Surrogate-model predictions

According to surrogate r2SCAN+rVV10, Fm-3m CsF(100) on F-43m ZnS(110) has a work of separation of 0.2 J/m².

According to surrogate r2SCAN+rVV10, the rhombohedral GeTe(11-20)/Sr2SnS4(100) interface has a work of separation of 0.5 J/m².

According to surrogate r2SCAN+rVV10, Pm-3m HoTl(100) on P4/nmm WO3(001) (remark: this method failed a lab check: work of separation) has a work of separation of 3.9 J/m².

According to surrogate r2SCAN+rVV10, the TiRe(100)/TaMoN(001) interface has a work of separation of 5.5 J/m².

According to surrogate r2SCAN+rVV10, the Mo3Ga(111)/Sr3SnO(100) interface has a work of separation of 2.2 J/m².

According to surrogate r2SCAN+rVV10, Fm-3m Au(111) on Fm-3m InTe(100) has a work of separation of 1.2 J/m².

At the surrogate r2SCAN+rVV10 level, the body-centered cubic W(110)/CsF(100) interface (remark: this method failed a lab check: work of separation) shows a work of separation of 0.3 J/m².

At the surrogate r2SCAN+rVV10 level, Pnma CuSbS2(001) on F-43m CdSe(100) shows a work of separation of 0.5 J/m².